The numbers that follow are not calculations or measurements: all are machine-learned estimates of what the specified method would give. Some random noise has been added.

For the pairing energy (isolated defects minus complex) for neutral defects of Mg(In)-Ni(i) in ZB indium(III) phosphide, ML-predicted HSE06 hybrid DFT yields about 1.44 eV.
Question: For the zirconium–vacancy complex (Zr_W–V_W) in 2H-tungsten diselenide, what is the pairing energy for neutral pair from neutral constituents (isolated defects minus complex) in ML-predicted HSE06 hybrid DFT? Answer: about -0.04 eV.
Within the ML-predicted HSE06 hybrid DFT approximation, the binding energy for neutral pair from neutral constituents (positive if bound) for a vacancy of O next to Ca on Ge's site in rutile GeO2 (P42/mnm) takes the value about 4.49 eV.
The ML-predicted HSE06 hybrid DFT result for the binding energy E_b (positive means attraction) for neutral pair from neutral constituents of a pair made of the Sn vacancy and Cl incorporated on the O sublattice (V(Sn)–Cl(O)) in α-SnO is 1.52 eV.
For a single Li interstitial trapped by the dopant-decorated vacancy Zn3V in diamond cubic Si (Fd-3m) (remark: all defects neutral), the interstitial trapping energy expected from ML-predicted HSE06 hybrid DFT is 1.57 eV.
The short answer is that the ML-predicted r2SCAN+rVV10 relaxed interfacial work of separation for NiAl(110) on ZrC(001) (rock salt structure) with 8.3e14 atoms/cm² of O between them (remark: this method has passed no lab check, and failed one on pairs that react) is 1.0 J/m2.
For the dopant segregation energy (best interface site relative to the semiconductor interior, negative if the interface is preferred) for the Mg-on-Si substitution at the junction of Pd3Pb and SiGe(001) (remark: an idealized interface), the ML-predicted r2SCAN meta-GGA value is -2.0 eV.
The ML-predicted r2SCAN meta-GGA number for the interfacial work of separation of Cu(111) on SnO2(101) (rutile structure) with H at a dose of 8.6e14 cm^-2 between them (remark: not checked against measurements) is about 0.87 J/m2.
ML-predicted HSE06 hybrid DFT | Al-site vanadium next to an interstitial Sc atom in rhombohedral perovskite LaAlO3 | pairing energy (positive if bound) for neutral defects | 1.8 eV
Density functional theory with ML-predicted r2SCAN meta-GGA puts the interfacial segregation energy (energy at the preferred interface site, taking the semiconductor interior as zero) for Cr at an interstitial site at the boundary between Ge(110) and a film of Be (remark: an idealized interface) at about -2.5 eV.
The ML-predicted HSE06 hybrid DFT value of the binding energy E<sub>b</sub> (neutral pair from neutral constituents, energy released on pairing) for a cobalt–aluminum defect pair (Co<sub>Si</sub>–Al<sub>Si</sub>) in diamond cubic Si (#227) is about 0.51 eV.
If ML-predicted HSE06 hybrid DFT is used for the chlorine-scandium pair (Cl_P–Sc_Ga) in 3C-GaP, the resulting binding energy Eb (positive if bound) for neutral defects is 1.2 eV.
Our ML-predicted r2SCAN meta-GGA estimate of the best-site segregation energy for the Se-on-Si substitution at the interface of Cr3Ge on SiGe(001) (remark: an idealized interface) is -2.13 eV.
Modelling the Os(0001)/Pd2Si(11-21) (Fe2P structure) interface after the addition of 7.5e14 atoms/cm² of Cl (remark: this method has passed no lab check, and failed one on pairs that react) with ML-predicted r2SCAN+rVV10, one finds that the relaxed work of separation (impurity left on the energetically preferred surface) is about 0.6 J/m2.
The entry for the K(110)/MgO(110) (rock salt structure) interface with Cl at a coverage of 2.33 ML (remark: not checked against measurements) records the ML-predicted r2SCAN meta-GGA interfacial work of separation as about 0.1 J/m2.
Note that the ML-predicted r2SCAN+rVV10 relaxed work of separation (impurity left on the energetically preferred surface) for an interface holding H at an areal density of 10.6 nm^-2 between TiN(001) and Mo-terminated Mo2B(001) (CuAl2 structure) (remark: this method has passed no lab check, and failed one on pairs that react) is 1.13 J/m2.
ML-predicted r2SCAN+rVV10 | a layer of Al(111) on a substrate of HfC(110) (rock salt structure) with 1.0e15 Mg atoms per square centimetre sandwiched between them (remark: this method has passed no lab check, and failed one on pairs that react) | work of adhesion (energy per area to part the interface into relaxed surfaces, leaving the impurity where the energy is lower) | 1.7 J/m2
If you need the binding energy E_b (positive means attraction) for neutral defects for interstitial Cu next to interstitial Zn in zinc-blende SiGe (F-43m, an ordered alloy), ML-predicted HSE06 hybrid DFT gives 0.59 eV.
